Estimates, from a fitted model

Columns: ML-estimated Debye temperature Θ_D [K]; ML-estimated highest zone-centre phonon frequency [cm⁻¹]
Sr4Si2O9 | 460 964
TiP4 (Imma, orthorhombic) | 540 486
La3Ru0.02Co3.98Sn13 | 260 223
GeW3 | 410 258
Tm(IrGe)2 | 260 296
Eu2Co7 | 250 271
S3Ta2 | 310 429
As11CeTi | 290 306
In0.7Pb0.3 | 110 113
Ti3Al0.6Ga0.4 | 470 330
LuCo2Sn | 320 229
KOsO3 | 410 665
Cd2Ga2O5 (Pbca, orthorhombic) | 370 718
Co21.72Sn1.28B6 | 430 561
TaPdSi | 340 408
NdCu4Zn | 290 244
La3HfSb5P | 230 248
Sc5GaSn2 | 340 282
Lu2PdSi3 | 340 405
BaTe4 (I4/mmm, tetragonal) | 160 143
Lu7Sn2Pd2 | 190 185
Ce2Cl3Si5 | 310 456
Mg2ZnAs2 | 330 282
Ca6MgMn3Cu2As8 | 290 292
NbNiSi (Pnma, orthorhombic) | 480 432
LuMn | 240 185
TlSb2 | 130 131
LaCaCoO4 (I4/mmm) | 450 699
IPd2Ge2 | 200 251
LiBaAs | 260 333
CaCu2As2 | 280 221
Sm4TlOs | 180 169